Estimated by a model fitted to DFT

According to estimated r²SCAN+rVV10, Cu<sub>2</sub>O (110) covered by Ti<sub>3</sub>AlN (100) (remark: this method failed a lab check: work of separation) has a work of separation of 3.09 J/m².